# ML estimates (not calculations)

| formula | symmetry | theory | remark | result |
|---|---|---|---|---|
| LiGdH₂S (101) | Pm | ML-r²SCAN | - | ionisation energy 5.28 eV |
| B₃H₃BrN₃F₈ | P2₁ | ML-HSE06+D3 | - | estimated E_gap 5.45 eV |
| MnGaFePt | Pmma | ML-r²SCAN | - | plasma energy ħω_p 3.69 eV |
| Sc3Al on amorphous ZrO2 with 2 O/nm² between them | - | ML-r²SCAN | a learned potential made the glass | W_sep (unrelaxed) 4.66 J m⁻² |